K<sub>2</sub>TiTeO<sub>6</sub> (Fm-3m) was studied in ML-G0W0 with spin-orbit coupling, where its estimated energy band gap equals 3.37 eV.